Estimates, from a fitted model

AgBiCl$_6$Rb$_2$ has a room-temperature ML-estimated elastic stiffness constant C44 of 7.1 GPa.